Estimated by a model fitted to DFT

## wurtzite GaN, nearest-neighbor pair of silicon replacing a nitrogen atom and fluorine at a nitrogen site
ML-HSE06 results
binding energy for F_N(0) + Si_N(-1) → F_N–Si_N(-1): 0.83 eV

## low quartz (SiO2), interstitial O next to interstitial Si
ML-HSE06 results
binding energy associated with O_i(-1) + Si_i(+2) → O_i–Si_i(+1): 4.81 eV

## bixbyite In2O3, Nb_In substitution paired with P substituting for O
estimated HSE06 results
binding energy when E_F lies at mid-gap: -1.27 eV

## silicon, one O atom in an interstitial position and an interstitial O atom side by side
ML-HSE06 results
binding energy evaluated at the conduction band's bottom: 0.64 eV

## baddeleyite (ZrO2), Nb on Zr's site next to interstitial Zr
ML-predicted HSE06 results
complex binding energy for total charge +1: 1.08 eV

## zinc-blende GaAs, In atom occupying a Ga site next to Sr on the Ga site
surrogate HSE06 results
binding energy (positive if they attract) (In_Ga(0) + Sr_Ga(+1) → In_Ga–Sr_Ga(+1)): 0.02 eV

## HfO2 (Pca21), complex of Y on the Hf sublattice and a single F interstitial at nearest-neighbour separation
surrogate HSE06 results
binding energy at E_F = mid-gap: 0.23 eV

## theta-Al2O3, Li on Al's site next to Ti on Al's site
ML-estimated HSE06 results
binding energy (Fermi level at mid-gap): 1.41 eV

## 3C-SiC, Co on Si's site next to W on C's site
surrogate HSE06 results
fixed-charge binding energy for Co_Si(-1) + W_C(+1) → Co_Si–W_C(0): 1.78 eV

## wurtzite AlN, nearest-neighbour pair of Sc substituting for Al and Be at a site normally held by Al
ML-predicted HSE06 results
binding energy (positive if they attract) (Be_Al(-1) + Sc_Al(0) → Be_Al–Sc_Al(-1)): 0.1 eV

## rutile SnO2 (P42/mnm), Hf_Sn substitution paired with Hf in place of one Sn atom
surrogate HSE06 results
binding energy when E_F lies at the valence band's top: 0.2 eV

## zinc-blende InP (F-43m), H at an interstitial site adjacent to Ge substituting for In
estimated HSE06 results
binding energy (positive if they attract) (between neutral defects): 1 eV